Estimates, from a fitted model

ML-estimated static permittivity
Ba0.8Sr0.2Ti0.4Zr0.6O3, 143
Ba5O15Sb2Ta2, 21.1
B5HoO10Zn, 8.3
CoO4Sc2, 13.2
Eu3MgNb2O9, 29.3
C3O11Zn5, 9.8
CrH9N6Sm, 8.5
H6O6SrTi, 13.5
P2SiSr [I-42d], 15.4
Br3Gd4H3O6, 12.2
ILaO7Pb6, 23.4
N2O15Sr5Ta2, 17.5
Bi0.46Y0.54VO4, 23.4
KDyPd6O8, 14.9
AlMoBrO4, 6.5
KNbS4Zn, 9.7
Mo3O12TiZn, 11.7
Ba2YbNbLa0.0036Ce0.0144O6.036, 34.5
K5YF8, 6.0
As6Er4O21, 9.9
BaPtP1.5N0.5O8 [C2/m, #12], 7.4
CoH2O5P, 6.8
BiSbTe4, 130
Ba0.9MgSr0.1S2O8 [R-3, #148], 7.8
BClO, 3.20
HoSbSe6Ti, 43.4
BaCs5IO3, 10.8
Zn4B5.94Bi0.06O13, 7.2
CuMgO2, 12.2
Eu3MnNb2O9, 37.0
Ag3S3P [R3c], 15.6
BiF4Na, 15.6